Values estimated by a neural network for materials that may not exist (not simulated directly).

ML-HSE predicts that SmAgTe2 (P-421m) (remark: 4f levels left out) has an estimated energy band gap of 1.42 eV.